Surrogate-model predictions

| crystal | system | theory | pair binding energy for a Fermi level at the conduction band's bottom [eV] |
|---|---|---|---|
| monoclinic HfO2 | H at an interstitial site and the K_i defect side by side | estimated HSE06 | 0.23 |